orthorhombic Au2Al5 (Cccm, orthorhombic) was studied in ML-DFT (r2SCAN), where its solar energy absorption of an opaque layer equals 32.9 %.
Within ML-DFT (r2SCAN), tetragonal Ga3Si23Ni12Sn2 (P4/mmm, tetragonal) is found to have a solar energy absorption of an opaque layer of 43.2 %.
Within ML-DFT (r2SCAN), cubic VTcBe4 (F-43m, cubic) is found to have a solar energy absorption of an opaque layer of 41.6 %.
AuZn8 (C2/m) was studied in ML-DFT (r2SCAN), where its solar energy absorption of an opaque layer equals 20.6 %.